Surrogate-model predictions

HfO₂ (Pca2₁, orthorhombic), pair made of substitutional Zr on the Hf site and substitutional Cd on the Hf site (Zr_Hf–Cd_Hf) by estimated HSE -> pair binding energy (isolated defects minus complex) for Fermi energy at mid-gap 0.07 eV